Surrogate-model predictions

- cubic TmIn₃(110)/orthorhombic LaGaO₃(001): estimated r2SCAN+rVV10 (remark: this method failed a lab check: work of separation) ideal work of separation 1.53 J m⁻²
- cubic YbPd(110)/hexagonal Zr(101̄0): estimated r2SCAN+rVV10 ideal work of separation 2.73 J m⁻²
- Pm-3m ZrRh3(100) on F-43m HfPdSn(100): estimated r2SCAN+rVV10 (remark: this method failed a lab check: work of separation) ideal work of separation 3.88 J m⁻²
- cubic Fe(110)/cubic Ir(110): estimated r2SCAN+rVV10 ideal work of separation 5.19 J m⁻²